crystal & case & method & remark & ε(+/0) − E$_{v}$ [eV] \\
\hline
trirutile-type magnesium ditantalate & point defect Nb$_{Ta}$ & ML-DD-RSH-CAM & further charges may be stable & 1.29 \\